Estimates, from a fitted model

Columns: ML-estimated band gap [electronvolts]; ML-estimated formation enthalpy [eV/atom]
P-1 Zr4.16Ni8.84S24 is 0.82 -0.87
zirconium titanium tin selenide Zr0.54Ti0.46SnSe3 is 0.76 -0.99
KSc(WO4)2 is 4.29 -2.63
Ta2S4O13 is 4.16 -1.90
EuGa2GeO6 is 2.96 -2.44
EuGaSiH is 0.74 -0.52
silver thallium copper sulfide Ag0.2Tl0.8Cu2S2 is 0.93 -0.28
Sm3MgBSe4O7 is 2.66 -2.50
R-3m KY0.9Ge0.1S2 is 3.58 -2.07
Sr2Li5TlSb2O11 is 3.48 -2.15
Zn0.3In0.7P0.87S0.13 is 1.59 -0.45
K0.4Na0.6AsSe2 is 1.92 -0.63
P-1 IF3 is 3.02 -1.33
SrLi0.95Tl0.05BS3 is 3.40 -1.43
NbTl3Se0.4S3.6 is 2.00 -0.68
thallium indium gold chloride TlIn0.05Au0.95Cl4 is 2.36 -0.68
Ba2.91Sr0.09Sc2Cu2S2O5 is 3.00 -2.70
Li2HgSiSe4 is 2.16 -0.83
magnesium tin antimonide MgSnSb2 is 0.69 -0.21
cobalt iron selenide Co0.8Fe0.2Se is 0.75 -0.34
niobium zinc sulfide Nb2ZnS6 is 1.16 -1.00
barium molybdenum tungsten oxide Ba3Mo1.9W0.1O8 is 1.66 -2.76
Cu4HgP4O15 is 2.57 -1.82
Ti6Fe8Te2S21 is 0.33 -0.98